Learned estimates of DFT results for materials that may not exist.

We ran ML-r²SCAN+rVV10 with HSE06 band edges on S-site Cl (Cl_S) in RbDyS2 (R-3m, rhombohedral) (remark: further charges may be stable; 4f levels left out) and found that its (1+/0) thermodynamic transition level above the valence band edge is 3.14 eV. When amorphous ZnBOxNy (Zn:B = 75:25, O:N = 73:27) is calculated with ML-r²SCAN+rVV10 (remark: a learned potential made the glass), the density ρ is 4.68 g/cc. When Ca4Be5Cd6Te15 (Pna21, orthorhombic) is calculated with ML-r²SCAN+rVV10, the modulus of rigidity (G) is 16.8 GPa. When Li2Mn3P9O28 (P-1, triclinic) is calculated with ML-r²SCAN+U, the E_f is -2.40 eV/atom. We ran ML-r²SCAN with HSE06 band edges on the TaNi3/GaP(110) interface (remark: this method failed a lab check) and found that its electron Schottky barrier is 1.21 eV. When Mn2CH2 (P-3m1, trigonal) is calculated with ML-r²SCAN, the bulk modulus K is 113 GPa. When TaTe3 (P21/m, monoclinic) is calculated with ML-r²SCAN+rVV10, the bulk modulus K is 38.2 GPa. When amorphous As54S33Sn13 is calculated with ML-r²SCAN with HSE06's shift (remark: a learned potential made the glass; this method failed a lab check), the estimated E_Tauc is 0.89 eV. When Cu2Zn3 (Imma, orthorhombic) is calculated with ML-r²SCAN, the plasma frequency ωp is 7.86 eV. We ran ML-r²SCAN+rVV10 on K4P21Br (C2/m, monoclinic) and found that its bulk modulus K is 20.4 GPa. When Sr4ZnIn6Ga4Au (P4/mmm) is calculated with ML-r²SCAN, the bulk modulus K is 46.9 GPa. We ran ML-r²SCAN+rVV10, quasi-harmonic to first order on AgCu2GeSe4 (P-4m2, tetragonal) and found that its average linear CTE at room temperature (r2SCAN) is 8.9 ppm/°C. We ran an ML model of the study of adsorption in HSE06 (starting from r²SCAN+rVV10's structures) on SrRuO4(11-1) surface (P2/c, monoclinic) and found that its energy of adsorption of CO from the Heyd–Scuseria–Ernzerhof (HSE06) functional is -0.37 eV. We ran ML-r²SCAN+rVV10 on Sr2BeSb2 (I-42d, tetragonal) and found that its effective hole mass is 0.34 m₀. We ran ML-HSE06 on amorphous Ge18Ga11Se35Te36 (remark: a learned potential made the glass) and found that its estimated band gap (tail states excluded) is 1.60 eV. We ran ML-r²SCAN on TlLa6Hf10Se6Te20 (C2/m, monoclinic) and found that its modulus of rigidity (G) is 13.8 GPa. We ran an ML model of the study of adsorption in HSE06+D4 (starting from r²SCAN's structures) on the (102) surface of Sr2BeSi2O7 (P-421m) and found that its ΔE_ads(H2O) at the HSE06-D4 level is -1.29 eV. When amorphous SiO2/HfO2 with a mixed-oxide dipole layer (75% Sm, 25% V) is calculated with ML-r²SCAN (remark: a learned potential made the glass; this method failed a lab check; the HfO2 is largely crystalline), the Vth shift is -0.378 V. When Li3AlSiO5 (Pna21, orthorhombic) is calculated with ML-r²SCAN, the bulk modulus K is 92 GPa. When LiPbLaSn(P2S6)2 (P1, triclinic) is calculated with ML-HSE06, the estimated band gap is 2.96 eV. When interstitial H in CaHfN2 (R-3m) (in the growth that favours it most) is calculated with ML-r²SCAN with HSE06 band edges (remark: further charges may be stable), the midgap formation energy is 0.81 eV. We ran an ML model of a dielectric-dependent hybrid + SOC on NaTa0.5Sb0.5O3/BaSnO3, coherently strained to (001)-oriented SrHfO3 (remark: this method failed a lab check) and found that its ΔEc (second layer relative to the first layer) is -1.35 eV. We ran ML-r²SCAN+rVV10 on a film of Mg(0001) on anatase-structured TiO2(101) (remark: this method failed a lab check) and found that its work of separation is 1.11 J/m². When CdV4O9 (P4/n, tetragonal) is calculated with ML-r²SCAN+U and HSE06, the static k value is 9.2.